Rough figures, taken from calculations and perturbed at random

approximate HSE06 gives interstitial O next to interstitial O in monoclinic HfO2 (remark: O_i–O_i(-4) may not be converged) a -2/-4 ionization level above the VBM of 2.66 eV.